## Ba4BiSbAs2O12 [P-1]
ML-DFT-r2SCAN results
ε∞ (r2SCAN): 4.2

## CdZn2MnMgS5 [#1]
ML-r2SCAN and r2SCAN+rVV10 results
electronic contribution to the dielectric constant: 5.1

## TiCdS3 [#221]
ML-DFT-r2SCAN results
ε∞ (r2SCAN): 15

## chalcopyrite SnMgP2
ML-HSEsol results
electronic contribution to the dielectric constant: 7.9

## Ta2La2O7Cl2 [#12]
ML-DFT-HSE06 results
electronic contribution to the dielectric constant: 4.2

## Sc3BiS6 [#11]
ML-DFT-HSE06 results
electronic contribution to the dielectric constant: 8

## double perovskite RhMgLa2O6
ML-PBEsol+U results
electronic contribution to the dielectric constant: 7.5

## KSeCN [#57]
ML-DFT-r2SCAN results
electronic contribution to the dielectric constant: 2.9

## GaCuPb2O4 [#14]
ML-r2SCAN+U and HSE06 results
electronic contribution to the dielectric constant: 5.1

## ordered Ba0.5Sr1.5NCl [#166]
ML-DFT-r2SCAN results
ε∞ (r2SCAN): 4.4

## NaH [#194]
ML-DFT-r2SCAN results
electronic contribution to the dielectric constant: 2.7

## MoTa6Gd3Nd3O25 [#136]
ML-r2SCAN+U and HSE06 results
electronic contribution to the dielectric constant: 4.8

## ZrAl3Fe9Ru2O25 [P-1]
ML-DFT-HSE06 results
electronic contribution to the dielectric constant: 6.0

## H3RhAu2O6 [#31]
ML-DFT-HSE06 results
electronic contribution to the dielectric constant: 6.0

## Be2CsSbCl8 [#146]
ML-DFT-r2SCAN results
ε∞ (r2SCAN): 3.0

## Li2Co2F9 [C2/c]
ML-DFT-HSE06 results
electronic contribution to the dielectric constant: 2.7

## ZnGaSiO4 [C2/m]
ML-r2SCAN+U and HSE06 results
electronic contribution to the dielectric constant: 3.3

## Y2TeO6 [#150]
ML-HSE06, on the structure from r2SCAN results
electronic contribution to the dielectric constant: 3.5

## MgYLi3Te4 [#14]
ML-DFT-r2SCAN results
ε∞ (r2SCAN): 6.0

## LiIn2Al3S8 [R3m]
ML-DFT-r2SCAN results
ε∞ (r2SCAN): 5.9

## NbZrCa2O6 [#14]
ML-DFT-HSE06 results
electronic contribution to the dielectric constant: 4.9

## NiPdPtF9 [C2]
ML-r2SCAN and PBEsol+U results
electronic contribution to the dielectric constant: 5.3

## NaSbTe2 [#227]
ML-HSE06, on the structure from r2SCAN+rVV10 results
electronic contribution to the relative permittivity at the HSE06 level: 14

## K2ZnSbS4H [#2]
ML-DFT-HSE06 results
electronic contribution to the dielectric constant: 4.0